According to ML-r2SCAN, Ni with Rh in solid solution (800 K) has a segregation free energy at grain boundaries (ΔF_seg) of -0.24 eV.

At the ML-r2SCAN level, Ru with H in solid solution (800 K) shows a segregation free energy at grain boundaries (ΔF_seg) of -0.49 eV.

At the ML-r2SCAN level, Rh with Bi in solid solution (600 K) shows a segregation free energy at grain boundaries (ΔF_seg) of -0.94 eV.

At the ML-r2SCAN level, Pt with Te in solid solution (750 K) shows a segregation free energy at grain boundaries (ΔF_seg) of -0.72 eV.